Estimates, from a fitted model

# ML-estimated formation enthalpy [eV/atom]; ML-estimated mean atomic volume [Å³]
Al3Sc5 = -0.48 21.0
orthorhombic MgSeO4 (Pnma) = -1.68 12.16
GePd4RuRh8 = -0.11 14.07